amorphous Si74Ta26 oxide by ML-r2SCAN+rVV10 (remark: a learned potential made the glass) → Young's modulus 67 GPa